{"formula": "orthorhombic AlZnSbTe", "sg": "I212121", "xc": "ML-r²SCAN+rVV10", "density [g/cm³]": 4.9}
{"formula": "orthorhombic PaSnKS4", "sg": "Imma", "xc": "ML-r²SCAN+rVV10 shifted to the HSE06 gap", "refractive index at 589 nm": 2.8}
{"formula": "monoclinic Sn2Nb8LiGeO11", "sg": "P21/m", "xc": "ML-DFT (r2SCAN)", "mean interband ε2 from 800 to 2500 nm": 9}
{"formula": "orthorhombic CrInSb2MoWO12", "sg": "Pmc21", "case": "temperature: 300 K", "xc": "ML-r²SCAN+U", "isochoric heat capacity [MJ/(m³ K)]": 2.5}